# Surrogate-model predictions for real and hypothetical materials

Crystal	Symmetry	System	Method	Remark	Result
tetragonal In5Ru4Ti9 (110)	I4/mmm	-	ML-DFT (r2SCAN)	-	work function 4.36 eV
Bi2In4S9(100) on top of cubic ZrO2(110)	-	-	ML-r²SCAN+rVV10	this method failed a lab check	work of separation 0.65 J/m^2
Ba2HgI6	P21/c	(001) surface, from the bulk band edges	ML-r²SCAN+rVV10	-	ionization energy 6.07 eV
La2SiO5(010)/Sb2Se3(101) junction	-	-	ML-r²SCAN+rVV10 with HSE06 band edges	-	valence band offset E_v(La2SiO5) − E_v(Sb2Se3) -1.78 eV
AgAlP2S6	Fdd2	S vacancy, in the growth that favours it most	ML-r²SCAN with HSE06 band edges	further charges may be stable	formation energy (E_F = E_g/2) 0.82 eV
trigonal B10C6Hf4Sc5Zr2	P31m	-	ML-r²SCAN+rVV10	-	ΔH_f -0.98 eV/atom
CaNb2O4(011)/WS2(0001) junction	-	-	ML-r²SCAN+rVV10 with HSE06 band edges	-	valence band offset E_v(CaNb2O4) − E_v(WS2) 0.82 eV
Rh2O3(II)-type Cr2O3	-	Cr vacancy migration, ion charge: 3, path: the easiest	ML-r²SCAN on a learned potential's paths	-	activation energy for migration 2.63 eV
orthorhombic O8Pd3Sn (013)	Immm	-	ML-DFT (r2SCAN)	-	E_surf 1.37 J/m^2
NaBr(110) on top of Ru(0001), lattice match 2	-	-	ML-r²SCAN+rVV10	this method failed a lab check	work of separation 0.85 J/m^2
LaLuO3/LaGa0.5Sc0.5O3 on SrZr0.5Sn0.5O3(001)	-	-	an ML model of a dielectric-dependent hybrid + spin-orbit coupling	this method failed a lab check	valence band offset E_v(LaLuO3) − E_v(LaGa0.5Sc0.5O3) 0.35 eV
InP/Zn0.75Mg0.25Se0.9375Te0.0625 heterojunction on a (001) InP substrate	-	-	ML-HSE06 + spin-orbit coupling	this method failed a lab check	valence band offset E_v(InP) − E_v(Zn0.75Mg0.25Se0.9375Te0.0625) 0.39 eV
tetragonal Cu2GeS4Zn	I-4	V_Zn[0] center, Zn-rich chemical potentials	ML-DFT (r2SCAN)	-	E_form 2.30 eV
PbTiO3/BaHf0.75Sn0.25O3 heterojunction on a (001) PrScO3 substrate	-	-	an ML model of a dielectric-dependent hybrid + spin-orbit coupling	this method failed a lab check	valence band offset E_v(PbTiO3) − E_v(BaHf0.75Sn0.25O3) 1.54 eV
Pnnm NiSb2(010) on R-3c AlF3(01-12)	-	-	ML-r²SCAN+rVV10 with HSE06 band edges	this method failed a lab check	barrier height Φ_Bn 2.64 eV
amorphous Y88Sr7Si5 oxide	-	-	ML-DFT (r2SCAN)	a learned potential made the glass	static dielectric constant 17.3
MgF2(100)/Mg2Sn(110) junction	-	-	ML-r²SCAN+rVV10 with HSE06 band edges	-	valence band offset E_v(MgF2) − E_v(Mg2Sn) -7.25 eV
orthorhombic CuSiTa	Imma	-	ML-DFT (r2SCAN)	-	bulk resistivity at room temperature 28.1 μΩ-cm
SiC	P63mc	interstitial H	ML-DFT (r2SCAN)	further charges may be stable	(+1/0) CTL above the VBM 1.98 eV
ZnSe/In0.0625Al0.9375As0.3125P0.6875 on GaAs(001)	-	-	ML-HSE06 + spin-orbit coupling	this method failed a lab check	conduction band offset E_c(In0.0625Al0.9375As0.3125P0.6875) − E_c(ZnSe) -0.13 eV
monoclinic CuF64H16K15Pt8	C2	-	ML-hybrid DFT (HSE06)	-	estimated band gap 3.06 eV
AlCr12Rh7O48	R3	-	ML-HSE06, on the structure from r²SCAN+U	-	high-frequency dielectric constant ε_∞ 5.33
cubic AgPtSe2	Fd-3m	-	ML-r²SCAN+rVV10	-	estimated band gap 0.00 eV
monolayer SnS on ZrC(100)	-	-	ML-r²SCAN+rVV10	-	ideal work of separation (unrelaxed) 0.91 J/m^2